Calculated results with some random noise added

A C–C defect pair (CO–CO) in monoclinic gallium oxide was studied in approximate HSE06 hybrid DFT (remark: the host may rearrange around C_O(+2)), where its binding energy of the complex for C_O^0 + C_O^2+ -> (C_O–C_O)^2+ (isolated defects minus complex) equals 3.82 eV.
Within approximate HSE06 hybrid DFT, a vacancy–Ge defect pair (VC–GeSi) in 4H-silicon carbide is found to have a charge-state transition level (2+/1+) referenced to the VBM of 1.4 eV.
Within approximate HSE06 hybrid DFT, Ca on Al's site next to Mg on Al's site in wurtzite AlN in P63mc is found to have a charge-state transition level (1-/2-) under the CBM of 3.55 eV.
Ta migration by the interstitial mechanism in HfO2 in Pca21 (polar orthorhombic, charge +2, unpaired electrons: 1) was studied in approximate r2SCAN meta-GGA (remark: r2SCAN's barrier changed by +0.33 eV from the smaller supercell to the larger, so it may not be converged in the cell's size), where its migration barrier along [0 0 1] equals 2.28 eV.
A P–P defect pair (PSi–PSi) in zircon-type ZrSiO4 was studied in approximate HSE06 hybrid DFT (remark: some electrons of P_Si–P_Si(-4) may be the host's own; P_Si–P_Si(-4) may not be converged), where its charge-state transition level (2-/4-) referenced to the VBM equals 6 eV.
Interstitial Ar diffusion in wurtzite beryllium oxide (charge state 0) was studied in approximate HSE06 hybrid DFT, where its migration barrier in all three dimensions equals 0.94 eV.
A H–vacancy defect pair (H_i–V_Se) in 2H-tungsten diselenide in P63/mmc, no. 194 was studied in approximate HSE06 hybrid DFT, where its binding energy of the complex for V_Se^1- + H_i^1+ -> (V_Se–H_i)^0 (isolated defects minus complex) equals 1.52 eV.
Within approximate HSE06 hybrid DFT, a N–Ge defect pair (NO–GeIn) in bixbyite indium oxide (remark: the host may rearrange around Ge_In–N_O(+5); Ge_In–N_O(+5) may not be converged) is found to have a charge-state transition level (5+/3+) referenced to the VBM of 0.73 eV.
Within approximate HSE06 hybrid DFT, a Pt–In defect pair (PtSi–InSi) in c-silicon is found to have a binding energy of the complex for p-type limit, E_F = E_v (isolated defects minus complex) of 1.28 eV.
A Ga–C defect pair (GaAl–CAl) in alpha-alumina in R-3c, no. 167 was studied in approximate HSE06 hybrid DFT (remark: C_Al–Ga_Al(-4) has rearranged away from the named sites; the host may rearrange around C_Al–Ga_Al(-4); C_Al–Ga_Al(-4) may not be converged; the host may rearrange around C_Al(-3)), where its binding energy of the complex for C_Al^3- + Ga_Al^1- -> (C_Al–Ga_Al)^4- (isolated defects minus complex) equals 2.52 eV.
Sc on Hf's site next to Si on Hf's site in HfZrO4 in Pc (an ordered alloy) was studied in approximate HSE06 hybrid DFT, where its binding energy of the complex for Sc_Hf^1- + Si_Hf^0 -> (Sc_Hf–Si_Hf)^1- (isolated defects minus complex) equals -0.02 eV.
Within approximate HSE06 hybrid DFT, a vacancy–Zn defect pair (VN–ZnGa) in wurtzite gallium nitride in P63mc, no. 186 is found to have a binding energy of the complex for Zn_Ga^1- + V_N^1+ -> (Zn_Ga–V_N)^0 (isolated defects minus complex) of 1.08 eV.
S at a substitutional site (SC) in diamond (carbon) was studied in approximate HSE06 hybrid DFT, where its charge-state transition level (2+/1+) referenced to the VBM equals 2.56 eV.
Within approximate HSE06 hybrid DFT, interstitial Ar diffusion in ordered zinc blende Si0.5Ge0.5 (charge state 0) is found to have a migration barrier in all three dimensions of 1.09 eV.
Within approximate HSE06 hybrid DFT, a H–C defect pair (H_i–C_S) in molybdenite (molybdenum disulfide) in P63/mmc, no. 194 is found to have a binding energy of the complex for p-type limit, E_F = E_v (isolated defects minus complex) of 1.72 eV.
A vacancy–O defect pair (VAs–OAs) in zinc blende aluminum arsenide was studied in approximate HSE06 hybrid DFT (remark: the host may rearrange around O_As–v_As(+2); the host may rearrange around O_As–v_As(+1); O_As–v_As can rearrange into a lower defect), where its charge-state transition level (2+/1+) referenced to the VBM equals 0.61 eV.